# Approximate values from a learned model for possibly hypothetical materials

* Ti2IrPdCu2Ga2 (space group P-4m2): ML-r2SCAN permittivity at 633 nm (ε1) 3.1
* Ba6O5F (space group C2/m): ML-r2SCAN lowest plasmon 1.5 eV